| Compound | Functional | Remark | Result |
|---|---|---|---|
| cubic La(100) deposited on cubic K2Pt(111) | ML-r2SCAN+rVV10 | this method failed a lab check | work of separation W_sep 0.89 J m-2 |
| a-Al28.6B13.9Sr2.2O33.7N21.5 | ML-r2SCAN+rVV10 | a learned potential made the glass | Young's modulus E 143 GPa |